Wherever a method is named below, the value is a machine-learned estimate of what it would give, not a calculation or measurement. Some random noise has been added.

System: the Ga(010)/TiSi(001) (FeB structure) boundary decorated with 8.5 atoms of Ti per square nanometre (remark: not checked against measurements); functional: ML-r2SCAN; relaxed adhesion energy (work per area to split the interface, minimized over which surface keeps the impurity): 3.2 J/m².
For Au(111) on FeSi-type RhSi(001) with 11.9 atoms of O per square nanometre trapped beneath the film (remark: this method has passed no lab check, and failed one on pairs that react), the work of adhesion (energy per area to part the interface into relaxed surfaces, leaving the impurity where the energy is lower) at the ML-r2SCAN+rVV10 level of theory is 0.6 J/m2.
The ML-r2SCAN result for the work of adhesion (energy per area to part the interface into relaxed surfaces, leaving the impurity where the energy is lower) of Ru(0001) on Zr-ended ZrB2(0001) (aluminium diboride structure) with 1/3 ML of Cr between them (remark: not checked against measurements) is about 3.3 J/m².
The ML-r2SCAN+rVV10 result for the relaxed film-substrate work of separation of Ag(111) on Mn5Si3-type Ti5Si3(10-10) with 10.6 H atoms per square nanometre trapped beneath the film (remark: this method has passed no lab check, and failed one on pairs that react) is 1.5 J/m².
At the ML-r2SCAN level, the work of separation (relaxed separated slabs minus the joined interface, per unit area, with the impurity on its preferred side) for the Rh(111)-on-monazite-type LaPO4(010) interface carrying 3.5 N atoms per square nanometre (remark: not checked against measurements) is about 0.4 J/m².
With the ML-r2SCAN+rVV10 functional, the relaxed work of separation (cost per unit area of detaching the film, with the impurity on the more favourable face) for a layer of Ir(111) on a substrate of MoB2(10-14) (rhombohedral MoB2 structure) with F at a coverage of 0.17 ML sandwiched between them (remark: this method has passed no lab check, and failed one on pairs that react) works out to 2.45 J/m2.
For the relaxed adhesion energy (work per area to split the interface, minimized over which surface keeps the impurity) of a film of NiAl(110) on rock salt-type ZrC(001) with 0.50 ML of Zr at the interface (remark: not checked against measurements), ML-r2SCAN yields 2.73 J/m².
With ML-r2SCAN+rVV10, the work of separation for Pd(001) in contact with rhombohedral oxyfluoride-type YOF(0001) across an interface containing 12.9 N atoms per square nanometre (remark: this method failed a lab check: a work of adhesion's change between two substrates) is 0.39 J/m².
The value we adopt for the ML-r2SCAN+rVV10 relaxed separation work (lower of the values for leaving the impurity on the film or on the substrate) of the In(101)/Al-ended aluminium diboride-type AlB2(0001) interface after the addition of N at 2.9 atoms per nm² (remark: this method has passed no lab check, and failed one on pairs that react) is about 0.8 J/m².
When the Pb(001)/TaN-ended TaN(11-21) (ε-TaN structure) interface with Si at 3/4 monolayer coverage (remark: this method has passed no lab check, and failed one on pairs that react) is treated with ML-r2SCAN+rVV10, the relaxed separation work (lower of the values for leaving the impurity on the film or on the substrate) is 1.4 J/m².
Property: impurity-modified work of separation; system: the Re(0001)/Ta-ended CuAl2-type Ta2B(001) stack with 3/4 ML of Mn between the layers (remark: not checked against measurements); ML-r2SCAN value: about 4.68 J/m2.
For the Ag(001)/CuAl2-type Ta2B(101) stack with Cl at 1.12 monolayer coverage between the layers (remark: not checked against measurements), the ML-r2SCAN work of adhesion (energy per area to part the interface into relaxed surfaces, leaving the impurity where the energy is lower) is 0.9 J/m2.
For MoSi2(001) (molybdenum disilicide structure) covered first with N at 1/2 monolayer coverage and then with Al(111) (remark: not checked against measurements), we find the ML-r2SCAN relaxed interfacial work of separation to be 1.4 J/m2.
Here the relaxed film-substrate work of separation for Cr(110) on rock salt-type NaCl(001) with an amount of Mn equivalent to 0.38 ML between them (remark: not checked against measurements) is given by ML-r2SCAN as 0.62 J/m².
The relaxed work of adhesion obtained with ML-r2SCAN for Ru(0001) on MnP-type IrSi(011) with 0.58 ML of N between them (remark: not checked against measurements) is about 1.7 J/m².
The entry for NiAl(110) on ReB2(10-10) (rhenium diboride structure) with F impurities at 1.2e15 cm⁻² where the two meet (remark: this method has passed no lab check, and failed one on pairs that react) records the ML-r2SCAN+rVV10 relaxed work of separation (cost per unit area of detaching the film, with the impurity on the more favourable face) as 0.7 J/m².
We report the ML-r2SCAN work of separation for Zn(0001) in contact with Ta2C(01-12) (anti-CdI2 structure) across an interface containing a sheet density of 5.5e14 B atoms per cm² (remark: not checked against measurements) as about 2.2 J/m2.
Within the ML-r2SCAN approximation, the relaxed work of separation (impurity left on the energetically preferred surface) for a film of CuAu(101) on lithiophosphate-type Li3PO4(110) with a sheet density of 1.0e15 Al atoms per cm² at the interface (remark: not checked against measurements) takes the value 0.08 J/m2.
